# Learned estimates of DFT results for known or invented materials (not calculations)

tetragonal intermetallic ZrRu₂Pd₄(001) in I4/mmm, tetragonal
functional: ML-r²SCAN
γ_surf: 1.57 J/m^2

tetragonal calcium zirconium oxide Ca₂ZrO₃ in I4/mmm, tetragonal
functional: ML-r²SCAN
B_0: 145 GPa

orthorhombic Y₃Bi₃P₂O₁₄(001) in Pnma, orthorhombic, from the bulk band edges
functional: ML-r²SCAN
ionization energy: 5.41 eV

interface of In₀.₁₈₇₅Ga₀.₈₁₂₅As₀.₅₆₂₅Sb₀.₄₃₇₅ with In₀.₃₇₅Al₀.₄₃₇₅Ga₀.₁₈₇₅As grown on In₀.₃₇₅Al₀.₆₂₅As(001)
functional: ML-HSE06 + SOC
remark: this method failed a lab check
conduction band offset E_c(In₀.₃₇₅Al₀.₄₃₇₅Ga₀.₁₈₇₅As) − E_c(In₀.₁₈₇₅Ga₀.₈₁₂₅As₀.₅₆₂₅Sb₀.₄₃₇₅): 0.09 eV

trigonal lithium selenide Li₂Se in P-3m1, trigonal
functional: ML-rev-vdW-DF2
enthalpy of formation: -1.25 eV atom⁻¹

crystalline V₃MoC₄ in contact with a-Al₂O₃
functional: ML-r²SCAN
remark: a learned potential made the glass
unrelaxed W_ad: 0.82 J/m^2

La4BrCl3 in I4/mmm
functional: ML-HSE06
estimated electronic band gap: 0.00 eV

triclinic Cs₂KBaUTe₄Se in P-1, triclinic
functional: ML-HSE06
estimated electronic band gap: 1.41 eV